Machine-learning estimates for known or invented materials (not calculations)

When CuCoZr₄ (I422) is calculated with ML-r2SCAN, the atomization energy per atom with SOC is 5.27 eV per atom. We ran ML-r2SCAN on Ag₂Ta₃ (C2/m) and found that its atomization energy per atom with SOC is 5.60 eV per atom. When BeBaSb (I4₁) is calculated with ML-r2SCAN+rVV10, the atomization energy per atom with SOC is 3.56 eV per atom. When Zr₄Pd₅Ni (P3m1) is calculated with ML-r2SCAN, the atomization energy per atom with SOC is 5.45 eV per atom. We ran ML-r2SCAN+rVV10 on InSnSiSb (P3) and found that its atomization energy per atom with SOC is 3.33 eV per atom. When Pd₃Fe₁₃ (Amm2) is calculated with ML-r2SCAN, the atomization energy per atom with SOC is 4.56 eV per atom. We ran ML-r2SCAN on InRu₂La₆ (P1̄) and found that its atomization energy per atom with SOC is 4.52 eV per atom. When BiCoO (I4/mmm) is calculated with ML-r2SCAN, the atomization energy per atom with SOC is 3.55 eV per atom. We ran ML-r2SCAN on Ho₆Cu₉Si₈Sn₂Pd₉ (P4/mmm) and found that its atomization energy per atom with SOC is 4.78 eV per atom. When SnGaRbAs₂Se₃ (Cc) is calculated with ML-r2SCAN+rVV10, the atomization energy per atom with SOC is 3.25 eV per atom. We ran ML-r2SCAN on WNa₃Se₃F₃ (R3) and found that its atomization energy per atom with SOC is 3.92 eV per atom. When AgAuS4 (P21/m) is calculated with ML-r2SCAN, the atomization energy per atom with SOC is 3.08 eV per atom. We ran ML-r2SCAN on Nb₂TiBaO₈ (C2/m) and found that its atomization energy per atom with SOC is 6.58 eV per atom. When Ni₃ZrSi₂ (C2/m) is calculated with ML-r2SCAN, the atomization energy per atom with SOC is 5.51 eV per atom. When NbScB₄ (Immm) is calculated with ML-r2SCAN, the atomization energy per atom with SOC is 6.83 eV per atom. When AgSbTeSe (P4/mmm) is calculated with ML-r2SCAN+rVV10, the atomization energy per atom with SOC is 2.75 eV per atom. When Na₆O₉Se₂ (Fm3̄m) is calculated with ML-r2SCAN, the atomization energy per atom with SOC is 3.59 eV per atom. When La6IrZn5 (Cmmm) is calculated with ML-r2SCAN, the atomization energy per atom with SOC is 3.48 eV per atom. When Lu₂RhAu₂ (Pmmn) is calculated with ML-r2SCAN, the atomization energy per atom with SOC is 5.05 eV per atom. We ran ML-r2SCAN on Li2SrPbO4 (I-42m) and found that its atomization energy per atom with SOC is 4.18 eV per atom. We ran ML-r2SCAN on Sr2La2Ti4O11 (P4/mmm) and found that its atomization energy per atom with SOC is 6.63 eV per atom. We ran ML-r2SCAN+rVV10 on Sb₈Se₃O₉ (P1̄) and found that its atomization energy per atom with SOC is 3.81 eV per atom. We ran ML-r2SCAN on AuV₄PC₂ (P6̄m2) and found that its atomization energy per atom with SOC is 5.74 eV per atom. When BiPd₅Mn₂ (I4/mmm) is calculated with ML-r2SCAN, the atomization energy per atom with SOC is 3.96 eV per atom.